| formula | theory | remark | result |
|---|---|---|---|
| β-AlxIn1−xGaO3 (x = 0.75)/β-(AlxGa1−x)2O3 (x = 0.75) on β-Al0.75In0.25GaO3(010) | an ML model of a dielectric-dependent hybrid + spin-orbit coupling | this method failed a lab check | conduction band offset ΔEc (positive if lower in the first layer) 0.96 eV |
| I41/amd ZrSiO4(100) on Pn-3m Cu2O(110) | ML-r²SCAN+rVV10 | this method failed a lab check | work of separation per unit area 1.09 J/m² |